Estimates, from a fitted model

For each compound: ML-estimated compression modulus [gigapascals]; ML-estimated total thermal conductivity [W/(cm K)]; ML-estimated volume per atom [Å³]; ML-estimated enthalpy of formation from the elements [eV atom⁻¹]
Na0.95Er0.05H1.96, 19.2, 0.033, 11.87, -0.23
Mg2SiSe4, 51, 0.017, 23.2, -1.1
Zr6Mn7, 116, 0.068, 16.77, -0.22
Cu0.94Ag0.06I, 36.3, 0.010, 28.3, -0.34
P10O7, 16.1, 0.060, 17.96, -1.1
Na2Mg(SiO3)2, 75, 0.027, 12.15, -2.9
Mn5I6O2, 21.2, 0.012, 30.0, -1.1
Mg2CaCu2(ScO4)2, 139, 0.038, 10.93, -2.8
AuRh, 207, 0.58, 15.26, 0.12
Fe2Si0.935O4.408F1.6H0.4, 118, 0.045, 10.85, -2.3
SrPd2.85Cu0.15Se4, 79, 0.013, 21.4, -0.80
NdMnAsO0.8F0.2, 76, 0.037, 18.43, -2.1
Bi3CO3F7, 54, 0.0072, 13.80, -2.1
CaReH9, 29.4, 0.025, 9.06, -0.20
monoclinic CaH2SeO5 (C2/c), 53, 0.019, 11.49, -1.6
Bi0.04Ga0.96S, 34.7, 0.059, 22.0, -1.0
H2RuAu2, 141, 0.22, 11.04, 0.18
Rb2Mg(CO3)2, 49.8, 0.021, 13.38, -2.1
monoclinic Sr2Fe7O11 (C2/m), 151, 0.038, 11.34, -2.0
monoclinic Pt0.4Hf0.6S2O8 (C2/m), 33.7, 0.033, 13.29, -1.7
V0.3Nb0.7, 164, 0.24, 16.89, -0.02
La8ReIr6O26, 157, 0.025, 13.10, -2.4
Zr2Co5Ge4, 174, 0.23, 13.92, -0.56
SrMnS3, 53, 0.012, 21.5, -1.4